Machine-learning estimates, not calculations

estimated r2SCAN+rVV10 predicts that Pnma NiSi(001) on R-3c IrF3(01-12) (remark: this method failed a lab check: work of separation) has an interface separation energy of 2.49 J/m^2.